Provenance: each value below was estimated by a machine-learned model emulating the named method, and none was calculated or measured. Some random noise has been added.

For reference, the ML-estimated r2SCAN+rVV10 interfacial work of separation for the TiN(001)/ZrO2(-111) (baddeleyite structure) boundary decorated with 0.45 ML of Cl (remark: this method failed a lab check: a work of adhesion's change between two substrates) is 0.57 J/m2.
ML-estimated r2SCAN predicts the relaxed adhesion energy (work per area to split the interface, minimized over which surface keeps the impurity) for Ti-ended Ti5Si3(0001) (Mn5Si3 structure) covered first with a sheet density of 5.6e14 H atoms per cm² and then with Sn(100) (remark: not checked against measurements) to be 1.31 J/m2.
Turning to the NiAl(110)/HfO2(111) (baddeleyite structure) stack with 9.6 atoms/nm² of O between the layers (remark: this method failed a lab check: a work of adhesion's change between two substrates), the ML-estimated r2SCAN+rVV10 work of separation after relaxation amounts to 2.04 J/m2.
The short answer is that the ML-estimated r2SCAN relaxed work of separation (impurity left on the energetically preferred surface) for B-ended aluminium diboride-type ZrB2(0001) covered first with 1.9e14 N atoms per square centimetre and then with Sb(0001) (remark: not checked against measurements) is 0.5 J/m2.
For the Pb(001)/LiNbO3(11-20) (lithium niobate structure) interface after the addition of O impurities at 6.1e14 cm⁻² (remark: this method failed a lab check: a work of adhesion's change between two substrates), the ML-estimated r2SCAN+rVV10 relaxed film-substrate work of separation is 1.2 J/m².
For the relaxed work of separation (impurity left on the energetically preferred surface) for an interface holding 0.44 ML of Cr between W(110) and B-ended Mo2B(001) (CuAl2 structure) (remark: not checked against measurements), the ML-estimated r2SCAN value is 4.02 J/m2.
For a layer of Sb(0001) on a substrate of RuB2(110) (ruthenium diboride structure) with 0.88 ML of Al sandwiched between them (remark: not checked against measurements), the relaxed interfacial work of separation expected from ML-estimated r2SCAN is 0.94 J/m2.
With the ML-estimated r2SCAN+rVV10 functional, the film-substrate work of separation (including relaxation, with the impurity remaining on the surface where it is more stable) for Sn(100) on ε-TaN-type TaN(10-11) with Ti at a dose of 7.2e14 cm^-2 between them (remark: this method has passed no lab check, and failed one on pairs that react) works out to 3.11 J/m².
With ML-estimated r2SCAN, the interfacial work of separation for a film of Mg(0001) on rock salt-type ZrC(001) with 6.6e14 atoms/cm² of Cl at the interface (remark: not checked against measurements) is 0.74 J/m2.
For Pt(001) deposited over 1.2e15 atoms/cm² of B on SrMoO4(112) (scheelite structure) (remark: not checked against measurements), the impurity-modified work of separation expected from ML-estimated r2SCAN is 0.7 J/m².
Property: relaxed work of separation; system: W(110) bonded to rock salt-type NaF(001) with 1 ML of O in between (remark: not checked against measurements); ML-estimated r2SCAN value: 0.1 J/m2.
For Al3Sc(111)/C54-type TiSi2(111) with 9.6 atoms of N per square nanometre between film and substrate (remark: not checked against measurements), ML-estimated r2SCAN gives the relaxed work of separation (cost per unit area of detaching the film, with the impurity on the more favourable face) as 1.1 J/m².
Method: ML-estimated r2SCAN; property: interfacial work of separation (both surfaces relaxed, impurity retained by the one that binds it more strongly); structure: TaN-ended Ta2N(-12-11) (ε-Fe2N structure) covered first with H at an areal density of 10.8 nm^-2 and then with Ag(111) (remark: not checked against measurements); value: 1.0 J/m².
